Surrogate-model predictions

crystal	space group	system	theory	remark	result
rutile TiO2	P42/mnm	Mn on Ti's site next to Ta on Ti's site	estimated HSE06 hybrid DFT	shallow levels aren't counted	transition level below conduction band (+1/0) 1.71 eV
monoclinic hafnia	-	pair made of Se at the O position and Sn at the Hf position	surrogate HSE06 hybrid DFT	shallow levels aren't counted	transition level above valence band (0/-2) 4.55 eV
gallium(III) nitride	-	pair made of Ca at the Ga position and the N self-interstitial	ML-estimated HSE06 hybrid DFT	shallow levels aren't counted	transition level above valence band (+1/0) 0.96 eV
4H-SiC	P63mc	As on C's site next to B on Si's site	ML-HSE06 hybrid DFT	-	binding energy (positive if they attract) (Fermi level at mid-gap) 1.58 eV
α-aluminum oxide	R-3c, rhombohedral	pair made of an O-on-Al antisite and an Al vacancy	ML-predicted HSE06 hybrid DFT	shallow levels aren't counted	transition level above valence band (+3/+2) 0.4 eV
rutile germania	-	pair made of In at the Ge position and Y at the Ge position	ML-HSE06 hybrid DFT	-	binding energy (positive if they attract) (Fermi level at the valence band's top) 0.57 eV
tetragonal zirconium dioxide	-	migration of the S interstitial, charge state +2	ML-predicted HSE06 hybrid DFT	-	migration barrier 1.55 eV
rutile stannic oxide	-	migration of the Ge interstitial, charge state +4	estimated HSE06 hybrid DFT	-	migration barrier 0.52 eV
zircon (ZrSiO4)	-	pair made of In at the Si position and Ta at the Si position	surrogate HSE06 hybrid DFT	shallow levels aren't counted	transition level above valence band (0/-1) 5.6 eV
gallium(III) phosphide	-	pair made of F at the P position and Si at the Ga position	ML-estimated HSE06 hybrid DFT	shallow levels aren't counted	transition level above valence band (-1/-3) 2.17 eV
magnesia	-	pair made of Te at the O position and an O vacancy	ML-estimated HSE06 hybrid DFT	-	binding energy (positive if they attract) (Fermi level at mid-gap) 0.94 eV
monoclinic IGZO	P2/m, monoclinic	pair made of Sr at the Zn position and a Zn-on-Ga antisite, alloy in an ordered configuration	ML-HSE06 hybrid DFT	shallow levels aren't counted	transition level above valence band (0/-1) 0.74 eV